ML-HSE06 predicts that B on Ge's site in BaCa3Ge2 (Pmc21) (remark: further charges may be stable) has a transition level below conduction band (0/-1) of 0.21 eV.